| Compound | Symmetry | Theory | Remark | Result |
|---|---|---|---|---|
| MgBeGe2P4 | I-4 | ML-r2SCAN | - | effective mass of holes 0.45 m_e |
| crystalline IrSiC2 gate electrode on a-Al2O3, with 2 interfacial O atoms per nm² | - | ML-r2SCAN | a learned potential made the glass | unrelaxed W_ad 2.52 J/m^2 |
| MgBr2·6H2O | C2/m | ML-HSE06 | - | predicted band gap 5.70 eV |
| TaTi8Sn2C8 | P3 | ML-r2SCAN | - | intrinsic resistivity at 300 K 23.4 μΩ·cm |